formula  symmetry  method  phonon free energy Fph(298 K) [meV per atom]
NiBa3As2O9  No. 2  ML-r²SCAN  23
Rb2SrPuO6  Fm-3m  ML-r²SCAN  -1
ordered Ba0.5Ca0.5F2  No. 141  ML-r²SCAN  -3
RuSc2VO8  No. 65  ML-r²SCAN  48
In2(PO4)V  P21/c  ML-r2SCAN+U  31
Ga3Ba2Ge  No. 187  ML-r2SCAN+rVV10  -54
Co3B7O14  No. 9  ML-r2SCAN+U  105
AlRhO2  No. 166  ML-r²SCAN  58
Al11ZnLuO19  No. 186  ML-r²SCAN  74
Cu2CaO4  No. 88  ML-r²SCAN  47
Cs2PbO6H6  No. 148  ML-r²SCAN  117
barium zirconium borate (BaZr(BO3)2)  No. 167  ML-r²SCAN  63
La3AlAs4  P-43m  ML-r²SCAN  -37
Zn5Ti3Hf2N10  No. 156  ML-r²SCAN  38
W2HoNaO8  No. 15  ML-r²SCAN  39
Ag5LaBa2O6  No. 12  ML-r²SCAN  -20
Sb2Se3O12  No. 15  ML-r2SCAN+U  34
Ir3Ni2O8  No. 15  ML-r2SCAN+U  44
Mo2Co2CdHfN  No. 227  ML-r²SCAN  -4
In3Ba3SbSi2O14  No. 150  ML-r²SCAN  35
TiV  No. 15  ML-r²SCAN  -8
NbNiB2  Pnma  ML-r²SCAN  55
Co6MnO8  Fm-3m  ML-r2SCAN+U  41
W2HoRbO8  No. 15  ML-r²SCAN  36